Estimates, from a fitted model

# ML-estimated volume per atom [Å³]; ML-estimated thermal conductivity κ [W/(m K)]
YIO (P4/nmm, #129) | 23.9, 3.53
ErNbH5CO7 | 10.18, 1.38
MgAg3Li | 17.16, 124
Li9Ga3As8O29 | 11.89, 2.98
AgAl2AsSe2 | 23.5, 1.27
Cd3FeS5 | 22.6, 1.77
ZnAs8H16Au2C8 | 14.27, 2.10
K2MnNiClF7 | 15.67, 1.38